ML-r2SCAN with HSE06 band edges gives interstitial H in TmMoO4F in C2/m (remark: further charges may be stable; 4f levels left out) a (0/1-) level relative to the valence band maximum of 4.97 eV.

ML-DFT-r2SCAN gives CaY₆S₄ (calcium yttrium sulfide) in P3̄m1, trigonal a K0 of 64 GPa.